Neural-network predictions for known or invented materials (not simulated directly)

When YMn2Mo4O11 (C2) (at 300 K) is calculated with ML-r2SCAN+U, the lattice thermal diffusivity is 1.4 mm²/s. We ran ML-r2SCAN on MgGa4S7 (C2/c) (at 300 K) and found that its lattice thermal diffusivity is 2.2 mm²/s. We ran ML-r2SCAN on Ta₄TiGeSb₅Ir₇ (P1̄, triclinic) (absolute temperature 300 K) and found that its lattice thermal diffusivity is 6 mm²/s. When Sc₃ONSe₂ (C2/m, monoclinic) (absolute temperature 300 K) is calculated with ML-r2SCAN, the lattice thermal diffusivity is 2.9 mm²/s. When CaLa2PdS6 (P21/c) (at 300 K) is calculated with ML-r2SCAN, the lattice thermal diffusivity is 1.1 mm²/s. We ran ML-r2SCAN on ScTaNbO₂N₃ (Cmc2₁, orthorhombic) (absolute temperature 300 K) and found that its lattice thermal diffusivity is 4 mm²/s. We ran ML-r2SCAN on Mg₂NI (Pnma, orthorhombic) (absolute temperature 300 K) and found that its lattice thermal diffusivity is 2.0 mm²/s. When ScP2RuO8 (P2/m) (at 300 K) is calculated with ML-r2SCAN, the lattice thermal diffusivity is 4 mm²/s. We ran ML-r2SCAN on Ba2In3GaTe4Se4 (P-1) (at 300 K) and found that its lattice thermal diffusivity is 0.5 mm²/s. When Mn₂AlCr₃Se₈ (R3̄m, rhombohedral) (absolute temperature 300 K) is calculated with ML-r2SCAN, the lattice thermal diffusivity is 6 mm²/s. We ran ML-r2SCAN on Np2O5 (C2/c) (at 300 K) and found that its lattice thermal diffusivity is 2.6 mm²/s. When TiIInO6 (P-31m) (at 300 K) is calculated with ML-r2SCAN+U, the lattice thermal diffusivity is 1.8 mm²/s. When MgMn3O4 (P-4m2) (at 300 K) is calculated with ML-r2SCAN+rVV10, the lattice thermal diffusivity is 9 mm²/s. When Ra2GaNbO6 (Fm-3m) (at 300 K) is calculated with ML-r2SCAN+U, the lattice thermal diffusivity is 2.6 mm²/s. When Ca₃NbO₄ (P2/c, monoclinic) (absolute temperature 300 K) is calculated with ML-r2SCAN+U, the lattice thermal diffusivity is 5 mm²/s. We ran ML-r2SCAN+rVV10 on CsAgCl₂ (C2/c, monoclinic) (absolute temperature 300 K) and found that its lattice thermal diffusivity is 0.34 mm²/s.